Output of a DFT surrogate (not calculations)

Task: estimate the ML model of a dielectric-dependent hybrid + SOC result for the β-AlIn0.25Ga0.75O3–β-Al0.75In0.5Ga0.75O3 heterointerface, (001) orientation, at the in-plane lattice constant of β-Al0.25In0.5Ga1.25O3 (remark: this method failed a lab check).
Answer: electron barrier from the first layer into the second -0.36 eV

Q: What does an ML model of a dielectric-dependent hybrid + SOC give for the β-In0.25Ga1.75O3–β-Al1.5In0.5O3 heterointerface, (001) orientation, at the in-plane lattice constant of β-Al0.75In0.5Ga0.75O3 (remark: this method failed a lab check)?
A: The electron barrier from the first layer into the second is 0.94 eV.

Q: What does an ML model of a dielectric-dependent hybrid + SOC give for the Ca0.5Pb0.5Zr0.5Hf0.5O3–LaGa0.25Y0.75O3 heterointerface, (001) orientation, at the in-plane lattice constant of Sr0.5Ca0.5HfO3 (remark: this method failed a lab check)?
A: The electron barrier from the first layer into the second is 1.06 eV.

Q: What does an ML model of a dielectric-dependent hybrid + SOC give for the β-Al1.25In0.25Ga0.5O3–β-Al1.25Ga0.75O3 heterointerface, (001) orientation, at the in-plane lattice constant of β-Al0.75In0.5Ga0.75O3 (remark: this method failed a lab check)?
A: The electron barrier from the first layer into the second is 0.38 eV.

Q: What does an ML model of a dielectric-dependent hybrid + SOC give for LaLuO3/Ba0.5Pb0.5TiO3 on BaSnO3(001) (remark: this method failed a lab check)?
A: The electron barrier from the first layer into the second is -3.60 eV.

Task: estimate the ML model of a dielectric-dependent hybrid + SOC result for the SrHf0.5Ti0.5O3–LaLu0.75Y0.25O3 heterointerface, (001) orientation, at the in-plane lattice constant of KTa0.5Nb0.5O3 (remark: this method failed a lab check).
Answer: electron barrier from the first layer into the second 2.48 eV

Q: What does an ML model of a dielectric-dependent hybrid + SOC give for the PbZr0.25Ti0.75O3–Ba0.5Pb0.5TiO3 heterointerface, (001) orientation, at the in-plane lattice constant of NdGaO3 (remark: this method failed a lab check)?
A: The electron barrier from the first layer into the second is -0.01 eV.

Q: What does an ML model of a dielectric-dependent hybrid + SOC give for the La0.5Y0.5Al0.5Sc0.5O3–KTaO3 heterointerface, (001) orientation, at the in-plane lattice constant of CaTiO3 (remark: this method failed a lab check)?
A: The electron barrier from the first layer into the second is -3.04 eV.

Q: What does an ML model of a dielectric-dependent hybrid + SOC give for Ca0.5Pb0.5HfO3/SrZr0.75Hf0.25O3 on Y0.5Bi0.5Sc0.75Lu0.25O3(001) (remark: this method failed a lab check)?
A: The electron barrier from the first layer into the second is 0.11 eV.

Task: estimate the ML model of a dielectric-dependent hybrid + SOC result for the BiSc0.5In0.5O3–Ca0.5Pb0.5Hf0.75Ti0.25O3 heterointerface, (001) orientation, at the in-plane lattice constant of LaAlO3 (remark: this method failed a lab check).
Answer: electron barrier from the first layer into the second -0.12 eV

Task: estimate the ML model of a dielectric-dependent hybrid + SOC result for La0.5Bi0.5ScO3/BaTiO3 on K0.5Na0.5TaO3(001) (remark: this method failed a lab check).
Answer: electron barrier from the first layer into the second -1.35 eV

Q: What does an ML model of a dielectric-dependent hybrid + SOC give for the β-Al0.5In0.5GaO3–β-Al0.75In0.25GaO3 heterointerface, (001) orientation, at the in-plane lattice constant of β-Al0.5Ga1.5O3 (remark: this method failed a lab check)?
A: The electron barrier from the first layer into the second is 0.52 eV.

Task: estimate the ML model of a dielectric-dependent hybrid + SOC result for the PbHf0.25Ti0.75O3–CaTiO3 heterointerface, (001) orientation, at the in-plane lattice constant of PbSnO3 (remark: this method failed a lab check).
Answer: electron barrier from the first layer into the second 0.22 eV

Task: estimate the ML model of a dielectric-dependent hybrid + SOC result for the β-Al0.25Ga1.75O3–β-Al0.25In0.5Ga1.25O3 heterointerface, (−201) orientation, at the in-plane lattice constant of β-Ga2O3 (remark: this method failed a lab check).
Answer: electron barrier from the first layer into the second -0.22 eV

Task: estimate the ML model of a dielectric-dependent hybrid + SOC result for the SrZr0.75Hf0.25O3–KNb0.75Sb0.25O3 heterointerface, (001) orientation, at the in-plane lattice constant of PbHfO3 (remark: this method failed a lab check).
Answer: electron barrier from the first layer into the second -2.62 eV

Q: What does an ML model of a dielectric-dependent hybrid + SOC give for Sr0.5Pb0.5Ti0.75Ge0.25O3/LaAlO3 on KSbO3(001) (remark: this method failed a lab check)?
A: The electron barrier from the first layer into the second is 1.70 eV.

Q: What does an ML model of a dielectric-dependent hybrid + SOC give for the PbGeO3–KTaO3 heterointerface, (001) orientation, at the in-plane lattice constant of LaAl0.75Ga0.25O3 (remark: this method failed a lab check)?
A: The electron barrier from the first layer into the second is 1.82 eV.

Task: estimate the ML model of a dielectric-dependent hybrid + SOC result for the Ba0.5Sr0.5Zr0.5Ti0.5O3–Ba0.5Pb0.5HfO3 heterointerface, (001) orientation, at the in-plane lattice constant of SrSnO3 (remark: this method failed a lab check).
Answer: electron barrier from the first layer into the second 0.45 eV

Task: estimate the ML model of a dielectric-dependent hybrid + SOC result for the β-AlIn0.25Ga0.75O3–β-Al1.5In0.5O3 heterointerface, (−201) orientation, at the in-plane lattice constant of β-Al0.75Ga1.25O3 (remark: this method failed a lab check).
Answer: electron barrier from the first layer into the second 0.34 eV

Task: estimate the ML model of a dielectric-dependent hybrid + SOC result for the Ca0.5Pb0.5Zr0.5Ge0.5O3–K0.5Ag0.5NbO3 heterointerface, (001) orientation, at the in-plane lattice constant of Ca0.5Pb0.5Zr0.5Ge0.5O3 (remark: this method failed a lab check).
Answer: electron barrier from the first layer into the second -2.46 eV

Q: What does an ML model of a dielectric-dependent hybrid + SOC give for the SrSnO3–KTaO3 heterointerface, (001) orientation, at the in-plane lattice constant of LaInO3 (remark: this method failed a lab check)?
A: The electron barrier from the first layer into the second is 0.04 eV.

Q: What does an ML model of a dielectric-dependent hybrid + SOC give for the K0.5Ag0.5TaO3–La0.5Bi0.5AlO3 heterointerface, (001) orientation, at the in-plane lattice constant of NaTaO3 (remark: this method failed a lab check)?
A: The electron barrier from the first layer into the second is 0.70 eV.

Q: What does an ML model of a dielectric-dependent hybrid + SOC give for the β-Al0.75Ga1.25O3–β-AlIn0.5Ga0.5O3 heterointerface, (−201) orientation, at the in-plane lattice constant of β-AlGaO3 (remark: this method failed a lab check)?
A: The electron barrier from the first layer into the second is -0.43 eV.

Task: estimate the ML model of a dielectric-dependent hybrid + SOC result for the PbTiO3–Ba0.5Sr0.5TiO3 heterointerface, (001) orientation, at the in-plane lattice constant of SrTiO3 (remark: this method failed a lab check).
Answer: electron barrier from the first layer into the second 0.02 eV

Q: What does an ML model of a dielectric-dependent hybrid + SOC give for the β-Al0.75Ga1.25O3–β-Al0.5In0.5GaO3 heterointerface, (010) orientation, at the in-plane lattice constant of β-Al0.5Ga1.5O3 (remark: this method failed a lab check)?
A: The electron barrier from the first layer into the second is -0.97 eV.

Task: estimate the ML model of a dielectric-dependent hybrid + SOC result for the β-Al0.75Ga1.25O3–β-Al0.5In0.25Ga1.25O3 heterointerface, (−201) orientation, at the in-plane lattice constant of β-Al1.25In0.5Ga0.25O3 (remark: this method failed a lab check).
Answer: electron barrier from the first layer into the second -0.26 eV

Task: estimate the ML model of a dielectric-dependent hybrid + SOC result for the CaTiO3–BiInO3 heterointerface, (001) orientation, at the in-plane lattice constant of LaInO3 (remark: this method failed a lab check).
Answer: electron barrier from the first layer into the second 0.50 eV

Task: estimate the ML model of a dielectric-dependent hybrid + SOC result for the BaHf0.25Ge0.75O3–La0.5Bi0.5In0.5Lu0.5O3 heterointerface, (001) orientation, at the in-plane lattice constant of LaYO3 (remark: this method failed a lab check).
Answer: electron barrier from the first layer into the second 1.95 eV

Q: What does an ML model of a dielectric-dependent hybrid + SOC give for the β-Al1.5Ga0.5O3–β-Al0.75In0.25GaO3 heterointerface, (010) orientation, at the in-plane lattice constant of β-Ga2O3 (remark: this method failed a lab check)?
A: The electron barrier from the first layer into the second is -0.95 eV.

Q: What does an ML model of a dielectric-dependent hybrid + SOC give for the YAl0.5Sc0.5O3–Na0.5Ag0.5SbO3 heterointerface, (001) orientation, at the in-plane lattice constant of Na0.5Ag0.5SbO3 (remark: this method failed a lab check)?
A: The electron barrier from the first layer into the second is -4.04 eV.

Task: estimate the ML model of a dielectric-dependent hybrid + SOC result for the Y0.5Bi0.5InO3–KNbO3 heterointerface, (001) orientation, at the in-plane lattice constant of K0.5Na0.5Ta0.75Nb0.25O3 (remark: this method failed a lab check).
Answer: electron barrier from the first layer into the second -2.05 eV

Task: estimate the ML model of a dielectric-dependent hybrid + SOC result for K0.5Na0.5TaO3/CaSnO3 on LaScO3(001) (remark: this method failed a lab check).
Answer: electron barrier from the first layer into the second 0.19 eV